Surrogate-model predictions

We ran ML-r2SCAN+rVV10 on Fd-3m C (100) deposited on Fdd2 Sr₃P₄ (110) and found that its work of separation per unit area is 2.3 J m-2.
When I4₁/amd YSi₂ (103) deposited on I4/mmm Pt₂Si (112) is calculated with ML-r2SCAN+rVV10, the work of separation per unit area is 2.5 J m-2.